At the ML-r2SCAN level, Ge3Al13 (space group Amm2) shows a G-modulus of 30 GPa.